Estimated by a model fitted to DFT

{"formula": "TaN(10-10) [P-62m]/rhombohedral InF3(0001) interface", "xc": "ML-r²SCAN+rVV10", "remark": "this method failed a lab check: work of separation", "ideal work of separation [J m⁻²]": 2.43}
{"formula": "tetragonal MoSi2(101)/tetragonal CuAu(101) interface", "xc": "ML-r²SCAN+rVV10", "ideal work of separation [J m⁻²]": 2.94}
{"formula": "tetragonal FeGa3(001)/cubic MgSe(100) interface", "xc": "ML-r²SCAN+rVV10", "ideal work of separation [J m⁻²]": 0.58}
{"formula": "Pm-3m YPt3(100) on Amm2 BaTiO3(010)", "xc": "ML-r²SCAN+rVV10", "remark": "this method failed a lab check: work of separation", "ideal work of separation [J m⁻²]": 1.49}
{"formula": "Fm-3m Co2MnGa(111) on Pm-3n V3Ge(111)", "xc": "ML-r²SCAN+rVV10", "ideal work of separation [J m⁻²]": 5.64}
{"formula": "Fe(110) on TiSi(110) (FeB structure)", "xc": "ML-r²SCAN+rVV10", "remark": "this method has passed no lab check, and failed one on pairs that react", "ideal work of separation [J m⁻²]": 3.53}
{"formula": "I4/mmm TiH2(101) on Cmc21 MoP2(010)", "xc": "ML-r²SCAN+rVV10", "ideal work of separation [J m⁻²]": 1.94}
{"formula": "cubic Ir(111)/trigonal SnS2(0001) interface", "xc": "ML-r²SCAN+rVV10", "remark": "this method failed a lab check: work of separation", "ideal work of separation [J m⁻²]": 1.75}